Approximate values: calculated results with some random noise added.

Evaluating the E<sub>bind</sub> for neutral defects (energy cost of separating the pair) for Ge on In's site next to interstitial F in bixbyite In2O3 (Ia-3) (remark: Ge_In–F_i can rearrange into a lower defect; F_i can rearrange into a lower defect) with approximate HSE06 gives 2.26 eV.
For the trap level E<sub>t</sub> − E<sub>v</sub> (0/2-) of a substitutional Mg impurity at the Hf site paired with a substitutional Ti impurity at the Hf site in HfZrO<sub>4</sub> (#7, long-range-ordered alloy), approximate PBE0 yields 1.6 eV.
For reference, the approximate HSE06+SOC segregation energy with respect to a bulk site for Al_Ge at film site 15 of the a-Ti<sub>0.50</sub>(Si,Ge)0.50/Si<sub>0.5</sub>Ge<sub>0.5</sub> contact (wide sample 4, neighbors: 5 Ti, 2 Ge, 2 Si) is about -0.8 eV.
Applied to a substitutional C impurity at the O site paired with an interstitial Li atom in alpha-quartz SiO<sub>2</sub> (#154) (remark: C_O–Li_i(+1) is lower with its parts further apart), approximate r²SCAN gives the E<sub>bind</sub> for (C<sub>O</sub>-Li<sub>i</sub>)[+] from C<sub>O</sub>[0] + Li<sub>i</sub>[+] (energy cost of separating the pair) as -0.1 eV.
Estimated conduction band offset (top layer relative to the bottom layer) for a WSTe/WSe<sub>2</sub> van der Waals heterostructure (approximate r2SCAN+rVV10 with HSE06 band edges): about 1.13 eV.
